Surrogate-model predictions

[ML-predicted r²SCAN+rVV10] hexagonal ZrB2 (10-11)/cubic Laves phase NdMg2 (100) stack: work of separation = 2.5 J/m²
[ML-predicted r²SCAN+rVV10] face-centered cubic Pt (100)/hexagonal Be (0001) stack: work of separation = 5.2 J/m²
[ML-predicted r²SCAN+rVV10] orthorhombic VB (010)/cubic Sc3InN (110) stack: work of separation = 2.5 J/m²
[ML-predicted r²SCAN+rVV10] Fm-3m Ir2P(100) on P-6m2 WC(11-20): work of separation = 6 J/m²
[ML-predicted r²SCAN+rVV10] fcc Cu (111)/rhombohedral Sr2NBr (10-14) stack (remark: this method failed a lab check: work of separation): work of separation = 1.1 J/m²
[ML-predicted r²SCAN+rVV10] monoclinic Pd5B2 (100)/monoclinic ScTaO4 (110) stack (remark: this method failed a lab check: work of separation): work of separation = 1.1 J/m²
[ML-predicted r²SCAN+rVV10] orthorhombic V3B4 (112)/D0a Cu3Al (001) stack: work of separation = 3.2 J/m²
[ML-predicted r²SCAN+rVV10] cubic YPt3 (110)/cubic LaMg (110) stack: work of separation = 4.7 J/m²
[ML-predicted r²SCAN+rVV10] cubic SrTe (100)/cubic Li2AgSb (100) stack: work of separation = 0.9 J/m²
[ML-predicted r²SCAN+rVV10] tetragonal TiAl3 (101)/hexagonal Tm (0001) stack: work of separation = 2.9 J/m²
[ML-predicted r²SCAN+rVV10] tetragonal CuAlS2 (110)/cubic KCl (110) stack: work of separation = 0.5 J/m²
[ML-predicted r²SCAN+rVV10] rhombohedral HgIn (10-14)/orthorhombic AlInN2 (100) [wurtzite (11-20)] stack (remark: this method failed a lab check: work of separation): work of separation = 1.5 J/m²
[ML-predicted r²SCAN+rVV10] Pm-3m ScPt(111) on Fd-3m SrPd2(111): work of separation = 2.3 J/m²
[ML-predicted r²SCAN+rVV10] Im-3m Li(100) on R-3m Ba2NF(10-14) (remark: this method failed a lab check: work of separation): work of separation = 0.7 J/m²
[ML-predicted r²SCAN+rVV10] Pm-3m TmIn3(110) on Pnma GdScO3(001) (remark: this method failed a lab check: work of separation): work of separation = 1.5 J/m²
[ML-predicted r²SCAN+rVV10] tetragonal WB (001)/tetragonal Zr9S2 (001) stack: work of separation = 4.1 J/m²